Surrogate-model predictions

CuZn(110)–Sr-terminated SrZrO3(101) interface by ML-predicted r²SCAN+rVV10 (remark: this method failed a lab check: a work of adhesion's change between two substrates) -> interfacial work of separation 1.08 J m⁻²
Pm-3m VRh3(100) on Cmcm YSi(010) by ML-predicted r²SCAN+rVV10 -> interfacial work of separation 3.28 J m⁻²
α-SrTa2O6(100) covered by cubic TaN(100) by ML-predicted r²SCAN+rVV10 (remark: this method failed a lab check: work of separation) -> interfacial work of separation 1.43 J m⁻²
orthorhombic Y3TaO7(110) covered by cubic GaP(111)A by ML-predicted r²SCAN+rVV10 -> interfacial work of separation 1.51 J m⁻²
tetragonal PrSF(001) covered by tetragonal CoPt(001) by ML-predicted r²SCAN+rVV10 (remark: this method failed a lab check: work of separation) -> interfacial work of separation 2.17 J m⁻²
cubic BeSe(110) covered by ζ-Fe2N-type V2C(110) by ML-predicted r²SCAN+rVV10 (remark: this method failed a lab check: work of separation) -> interfacial work of separation 2.33 J m⁻²
Ni(001)–Mo2C(110) interface by ML-predicted r²SCAN+rVV10 (remark: this method has passed no lab check, and failed one on pairs that react) -> interfacial work of separation 4.23 J m⁻²
tetragonal CuAl2(101) covered by bct In(101) by ML-predicted r²SCAN+rVV10 -> interfacial work of separation 1.49 J m⁻²
tetragonal Bi2O2Te(112) covered by hexagonal Ta2AlC(0001) by ML-predicted r²SCAN+rVV10 (remark: this method failed a lab check: work of separation) -> interfacial work of separation 2.08 J m⁻²
P4/mmm NbRu(101) on Fm-3m NaF(100) by ML-predicted r²SCAN+rVV10 (remark: this method failed a lab check: work of separation) -> interfacial work of separation 0.73 J m⁻²
tetragonal Hf2Ge(101) covered by hexagonal Sm(0001) by ML-predicted r²SCAN+rVV10 -> interfacial work of separation 2.63 J m⁻²
R-3c LaCuO3(10-14) on Pm-3m SrHg(110) by ML-predicted r²SCAN+rVV10 -> interfacial work of separation 2.92 J m⁻²
cubic KCl(100) covered by rutile-type IrO2(100) by ML-predicted r²SCAN+rVV10 (remark: this method failed a lab check: work of separation) -> interfacial work of separation 0.54 J m⁻²
defect chalcopyrite ZnAl2Se4(100) covered by tetragonal Ba2HfS4(001) by ML-predicted r²SCAN+rVV10 -> interfacial work of separation 0.2 J m⁻²
R-3c Al2O3(01-12) on P21/c Sr2B2O5(101) by ML-predicted r²SCAN+rVV10 -> interfacial work of separation 0.8 J m⁻²
SiO2(110) (I-42d) covered by face-centered cubic Rh(111) by ML-predicted r²SCAN+rVV10 (remark: this method failed a lab check: work of separation) -> interfacial work of separation 1.63 J m⁻²
P-3m1 CaCd2Sb2(01-11) on P-3m1 Mg3Sb2(10-11) by ML-predicted r²SCAN+rVV10 -> interfacial work of separation 0.58 J m⁻²
Fm-3m K2Se(111) on F-43m ZnS(110) by ML-predicted r²SCAN+rVV10 -> interfacial work of separation 0.26 J m⁻²
Fd-3m ZrW2(110) on P212121 BaSiO3(001) by ML-predicted r²SCAN+rVV10 (remark: this method failed a lab check: work of separation) -> interfacial work of separation 1.2 J m⁻²
cubic YNiBi(110) covered by cubic TaN(100) by ML-predicted r²SCAN+rVV10 (remark: this method failed a lab check: work of separation) -> interfacial work of separation 1.8 J m⁻²
monoclinic Cu2SiS3(010) covered by ferroelectric orthorhombic HfO2(110) by ML-predicted r²SCAN+rVV10 -> interfacial work of separation 1.7 J m⁻²
bct In(101) covered by α-V3S(110) by ML-predicted r²SCAN+rVV10 -> interfacial work of separation 1.89 J m⁻²
orthorhombic P(010) covered by tetragonal MnF2(100) by ML-predicted r²SCAN+rVV10 -> interfacial work of separation 0.28 J m⁻²
P4132 Ta3Al2C(110) on Pm-3m BaMoO3(110) by ML-predicted r²SCAN+rVV10 -> interfacial work of separation 2.63 J m⁻²